Values estimated by a neural network for materials that may not exist (not simulated directly)

Formula  Space group  System  Method  Result
Ra2CuS2Br  R-3m  at 300 K  ML-r²SCAN+rVV10  isotopically pure lattice thermal conductivity 1.94 W/(m K)
GaNTh2  P-6m2  V_N migration, path: the easiest  ML-r²SCAN on a learned potential's paths  migration barrier 1.98 eV